Estimates, from a fitted model

# ML-estimated electrical resistivity [μΩ cm]
Re2KO6: 57
AgLaPd3 (Cmcm): 19.5
HfSe0.041C0.779: 47.0
Fe3Cr4: 132
Ti8Nb2Ta4: 76
SnPtCa: 38.2
RbEu(CoP)4: 78
Pd6In5: 25.1
HfFeCo3N2: 123
TaB4Os3: 47.9
Ni4MgY: 34.2
Pt2NbMn2C: 145
tetragonal K0.95Ni1.674Mn0.186Se2 (I4/mmm): 194
ZrSi0.967Ge0.04: 41.3
Ta2CSe: 86
Pd2CeSi: 89
CeB4Ru: 78
Ti2Te2Sb: 160
CoTe0.708Se1.062: 111
NiAl3Ce: 53
orthorhombic In3Cd7O2 (Cmmm): 58
Hf0.2Nb4.57Te4: 219
Ni0.94Pd0.06: 5.2
Ni3SN: 78